KIO2F2 (Pca21) by ML-DFT (r2SCAN) → static ε_r 6.1
monoclinic In6Se7 (P2_1/m), phosphorus replacing selenium (PSe), at the chemical potential limit most favorable to the defect by ML-r²SCAN+rVV10 with HSE06 band edges (remark: further charges may be stable) → midgap formation energy 0.5 eV
Mg3OsO6 (P1), (100) surface by ML-DFT (r2SCAN) → workfunction 5.1 eV
F-43m CuI(110) on R-3m B(01-12), fit 2 by ML-r²SCAN+rVV10 (remark: this method failed a lab check) → interfacial work of separation 1.3 J/m²
monoclinic Hf6C5S (C2/m), Hf and C on each other's sites, charge: 0 by ML-DFT (r2SCAN) → swap energy ΔE_swap for two nearby atoms 12.0 eV
rhombohedral FrRb2TlAt4 (R-3m), (20-25) facet by ML-r²SCAN+rVV10 → surface energy 0.2 J/m²
amorphous SiO2-La2O3-TiO2-ZrO2 (24.7 mol% TiO2, 17.6 mol% La2O3 and 4.7 mol% ZrO2, balance SiO2) by ML-r²SCAN with HSE06's shift (remark: a learned potential made the glass; this method failed a lab check) → predicted optical band gap (Tauc) 4.6 eV
Y10AlGa2Co6Ru2 (R-3m) by ML-DFT (r2SCAN) → E_f -0.3 eV atom⁻¹
BaY2TiO6 (P42/n), (100) surface, from the bulk band edges by ML-DFT (r2SCAN) → E_vac − E_VBM 5.3 eV
tetragonal SnAl12 (P4_2/mnm) by ML-DFT (r2SCAN) → plasma frequency 8.3 eV
Zr3IrCoAuSr3 (P-6) by ML-DFT (r2SCAN) → E_f -0.3 eV atom⁻¹
cubic Gd4PtW19O54 (I4_132) by ML-r²SCAN+U → bulk modulus B 91 GPa
a-La0.9Sc0.1O0.91N0.39/4H-SiC gate stack by ML-r²SCAN with hybrid band edges (remark: a learned potential made the glass; this method failed a lab check) → electron injection barrier -0.4 eV
tetragonal Y4ScSi5Pt6Rh2 (I-42m), Pt and Si on each other's sites, charge: 0 by ML-DFT (r2SCAN) → swap energy ΔE_swap for two nearby atoms 1.7 eV
orthorhombic CeAs2O7 (P2_12_12_1) by ML-r²SCAN+U → predicted VBM–CBM gap 2.2 eV
orthorhombic Sr2Mg2Ga4Ag4W (Pmmn) by ML-DFT (r2SCAN) → E_f -0.2 eV atom⁻¹
1L-BiOI/ZrTe2 by ML-r²SCAN+rVV10 → unrelaxed work of separation W_sep 0.2 J/m²
V3Si deposited on GaP(110) by ML-DFT (r2SCAN) → interfacial energy per unit area (γ_int) 0.6 J/m²
monoclinic Ca2EuBiMn4Te12 (Pm) by ML-DFT (r2SCAN) → E_f -0.8 eV atom⁻¹
HfNi2Si2 deposited on GaAs(110) by ML-r²SCAN with HSE06 band edges (remark: this method failed a lab check) → n-type Schottky barrier height 0.6 eV
tetragonal Sc2O2Se (I4/mmm) by ML-DFT (r2SCAN) → optical dielectric constant 7.1
CeNbN2 (Pnma), (014) surface by ML-DFT (r2SCAN) → surface energy 1.7 J/m²
face-centered cubic Au, dilute Y solute by ML-DFT (r2SCAN) → enthalpy of dissolution of the solute from its elemental form -2.7 eV
rhombohedral Lu4C3 (R-3m) by ML-DFT-PBEsol → rigidity modulus 50 GPa
trigonal RaMg2As2 (P-3m1) by ML-DFT (r2SCAN) → bulk modulus B 47 GPa
Pb3GeO8 (Immm) by ML-DFT (r2SCAN) → bulk modulus B 160 GPa
Y3S2Se (Immm) by ML-DFT (r2SCAN) → ρ(300 K) 32 micro-ohm cm
amorphous Se59As25Ga16 by ML-r²SCAN+D3 (remark: a learned potential made the glass) → predicted bandgap without tail states 1.6 eV
amorphous Ta2O5-B2O3-La2O3-GeO2 (21.4 mol% GeO2, 13.4 mol% B2O3 and 11.6 mol% La2O3, balance Ta2O5) by ML-r²SCAN+rVV10 (remark: a learned potential made the glass) → mass density (ρ) 6.5 g cm⁻³
trigonal MoSeS (P-3m1), oxygen replacing selenium (OSe) by an ML model of the study of a defect (r²SCAN+rVV10, against HSE06's band edges) (remark: further charges may be stable) → ΔH_f of the defect at E_F = E_VBM + E_g/2 in its most favorable growth limit 0.5 eV
cubic NiAl(110)/cubic Mg2Sn(110) interface by ML-r²SCAN+rVV10 with HSE06 band edges (remark: this method failed a lab check) → n-type Schottky barrier height 0.0 eV
monoclinic Cu2Mg11O13 (C2/m) by ML-DFT (r2SCAN) (remark: without LO-TO splitting) → highest Γ-point phonon frequency 623 cm⁻¹